{"compound": "Zr6Ta3Nb2In5Au4", "space_group": "Pm", "method": "ML-r²SCAN", "L*": 77.9}